Surrogate-model predictions (not calculations).

ML-r2SCAN+rVV10 run on a-SiGeON (27.6 at.% Si, 9.2 at.% Ge, 42.3 at.% O and 20.9 at.% N) (remark: a learned potential made the glass) finished: formation energy per atom = -2.0 eV per atom
ML-r2SCAN+rVV10 run on amorphous Si52Ca31P17 oxide (remark: a learned potential made the glass) finished: formation energy per atom = -3.0 eV per atom